triclinic SrCa3MgMoH10 (P-1) | ML-r2SCAN | electron Frohlich coupling: 2.19